Predictions of a model fitted to DFT for possibly hypothetical materials (not first-principles results)

[an ML model of a learned potential] a-Te52Se24Si13As11: mass per unit volume = 4.7 g/cm^3
[ML-r2SCAN with hybrid band edges] a-Tm0.9Zr0.1O0.94N0.4 gate dielectric on GaN (remark: a learned potential made the glass; this method failed a lab check; 4f levels left out): conduction-band edge of Tm0.9Zr0.1O0.94N0.4 above that of GaN = 1.0 eV
[ML-hybrid DFT (HSE06)] ScSbO4 (space group I41/amd): electronic contribution to the dielectric constant = 3.9
[ML-r2SCAN+rVV10] RbPrSe2 (space group R-3m), (10-14) surface (remark: 4f levels left out): IP = 4.7 eV
[ML-r2SCAN+rVV10] Cu(111) (Fm-3m) on top of Li2S(110) (Fm-3m) (remark: this method failed a lab check): ideal work of separation = 0.9 J/m^2
[ML-DFT (PBEsol)] BiHf2Te4 (space group #12): ρ(300 K) = 103 μΩ cm
[ML-DFT (r2SCAN)] K2Mo3Se18 (space group #4): estimated band gap E_g = 1.3 eV
[ML-DFT (r2SCAN)] Ta12Sb3Se2 (space group #65): heat of formation = -0.2 eV/atom
[ML-DFT (r2SCAN)] LiMgTa2O4F (space group P-6c2): modulus of rigidity (G) = 97 GPa
[ML-DFT (r2SCAN)] a-SiO2/a-HfO2 interface with Nb–Pa oxide interlayer (cation ratio 50:50) (remark: a learned potential made the glass; this method failed a lab check; the HfO2 is largely crystalline): V_th shift = -0.20 V
[ML-r2SCAN, quasi-harmonic to first order] Li3Pt6Al (space group #65): direction-averaged linear expansion coefficient α_L(300 K) computed with the r2SCAN functional = 13 ×10⁻⁶ K⁻¹
[ML-hybrid DFT (HSE06)] C3H12Ag2I2N6S3 (space group #13): estimated band gap E_g = 3.8 eV
[ML-r2SCAN+D3] amorphous Ge30Ga11Si5Se33S21 (remark: a learned potential made the glass): formation energy E_f = -0.3 eV/atom
[ML-r2SCAN with HSE06 band edges] LaC2/ZnO(0001) (remark: this method failed a lab check): n-SBH = -0.4 eV
[ML-r2SCAN+U+rVV10] KSb3O5 (space group #14), (100) face: IP = 5.2 eV
[an ML model of a dielectric-dependent hybrid+SOC] LaGa0.75Sc0.25O3/Ba0.5Pb0.5Hf0.75Sn0.25O3 heterojunction grown on BiSc0.25In0.75O3(001) (remark: this method failed a lab check): valence-band edge of LaGa0.75Sc0.25O3 above that of Ba0.5Pb0.5Hf0.75Sn0.25O3 = -0.3 eV